Q: What does ML-r²SCAN+rVV10 give for F4̄3m ZnTe(110)/Cmce Ba₂PdF₆(100) (remark: this method failed a lab check)?
A: The work of separation is 0.60 J/m².